Compound & Symmetry & Method & Estimated E$_{g}$ [eV] \\
\hline
In4Ga8Cu27 & P-43m & ML-r2SCAN & 0.00 \\